# Machine-learning estimates for known or invented materials (not calculations)

formula & symmetry & system & method & remark & result \\
\hline
Fm-3m HfO2(110) on F-43m GaAs(110), fit 2 & - & - & ML-r2SCAN+rVV10 & this method failed a lab check & ideal work of separation 0.92 J/m^2 \\
V$_{2}$Cu$_{2}$CdO$_{8}$ & I$\bar{4}$2d, No. 122 & - & ML-r²SCAN & - & bulk modulus K 99 GPa \\
a-SiO$_{2}$/a-HfO$_{2}$ (oxide layer: 75% Y + 25% Ge) & - & - & ML-r²SCAN & a learned potential made the glass; this method failed a lab check; the HfO2 is largely crystalline & change in threshold voltage -0.306 V \\
Mg$_{3}$Sb$_{2}$(0001) [P$\bar{3}$m1] on top of SiO$_{2}$(110) [I$\bar{4}$2d] & - & - & ML-r2SCAN+rVV10 with HSE06 band edges & - & valence band offset ΔE$_{v}$ (positive if lower in the substrate) 5.33 eV \\
amorphous B0.8Ti0.2O1.16N0.29 on monolayer MoS2 & - & - & ML-r2SCAN with hybrid band edges & a learned potential made the glass; this method failed a lab check & conduction band offset ΔE$_{c}$ (positive if lower in the semiconductor) 1.69 eV \\
amorphous As46Se54 & - & - & ML-r2SCAN+D3 & a learned potential made the glass & estimated electronic gap not counting tail states 1.66 eV \\
Ba$_{4}$TeSe$_{3}$ & I4/mmm, No. 139 & V$_{\mathrm{Se}}^{0}$ defect, selenium-rich environment & ML-HSE & - & defect formation enthalpy ΔH$_{f}$ 4.92 eV \\
As$_{2}$Te$_{3}$(100) [C2/m] on top of AgBr(111) [Fm$\bar{3}$m] & - & - & ML-r2SCAN+rVV10 with HSE06 band edges & - & valence band offset ΔE$_{v}$ (positive if lower in the substrate) 0.37 eV \\
Nb$_{8}$C$_{3}$N$_{2}$ & C2/m, No. 12 & - & ML-r²SCAN & - & intraband plasma frequency 3.26 eV \\
C$_{4}$H$_{5}$ON$_{2}$Br & P$\bar{1}$, No. 2 & - & ML-HSE & - & estimated band-gap energy 3.99 eV \\
Zn$_{3}$AlFe$_{2}$ & Pn$\bar{3}$m, No. 224 & (111) slab & ML-r²SCAN & - & r2SCAN E$_{ad}$(CH$_{3}$) 0.35 eV \\
β-Al0.25Ga1.75O3/β-Al0.25In0.5Ga1.25O3 on β-Al0.5Ga1.5O3(001) & - & - & an ML model of a dielectric-dependent hybrid + spin-orbit coupling & this method failed a lab check & valence band offset ΔE$_{v}$ (positive if lower in the second layer) -0.25 eV \\